Estimates, from a fitted model

Students should remember that the gallium iron oxide Ga1.02Fe0.98O3 has an ML-estimated linear thermal expansion coefficient of 9.2 10⁻⁶/K.
Students should remember that the hafnium zirconium nitride Hf0.7Zr0.3N0.935 has an ML-estimated linear thermal expansion coefficient of 7.8 10⁻⁶/K.